# Predictions of a model fitted to DFT for known or invented materials (not calculations)

ML-r2SCAN+U run on RuGe2Se6 in P42/mnm finished: estimated direct gap Eg^dir = 0.60 eV
ML-HSE run on Be2NaSbBr8 in No. 148 finished: estimated direct gap Eg^dir = 3.77 eV
ML-HSE run on SnP16Pd4Cl3F48 in No. 12 finished: estimated direct gap Eg^dir = 0.91 eV
ML-HSE run on TaPCl10 in No. 2 finished: estimated direct gap Eg^dir = 3.92 eV
ML-r2SCAN+rVV10 run on NiBa2TeSe5 in No. 160 finished: estimated direct gap Eg^dir = 0.48 eV
ML-GW (G0W0 from r2SCAN) run on AlLa3O6 in No. 36 finished: estimated direct gap Eg^dir = 6.72 eV
ML-HSE06+D3 run on BiCrSe3 in Pnma finished: estimated direct gap Eg^dir = 1.31 eV
ML-r2SCAN+U run on CaFe3O4 in P4/mmm finished: estimated direct gap Eg^dir = 1.79 eV
ML-HSE run on CdPb3I8 in No. 166 finished: estimated direct gap Eg^dir = 3.00 eV
ML-HSEsol run on Sc16Ag16BaSe16S15 in No. 3 finished: estimated direct gap Eg^dir = 1.75 eV
ML-r²SCAN run on PdNa2TeO6 in No. 15 finished: estimated direct gap Eg^dir = 2.05 eV
ML-r2SCAN+rVV10 run on RbPbPSe4 in P21/m finished: estimated direct gap Eg^dir = 1.83 eV
ML-r2SCAN+U run on Ge5Cr2F12 in No. 12 finished: estimated direct gap Eg^dir = 2.10 eV
ML-HSE run on C18H20Cl4S4 in P1 finished: estimated direct gap Eg^dir = 3.35 eV
ML-r²SCAN run on AlFeNaH6 in No. 173 finished: estimated direct gap Eg^dir = 2.02 eV
ML-HSE run on PdF4 in No. 65 finished: estimated direct gap Eg^dir = 2.67 eV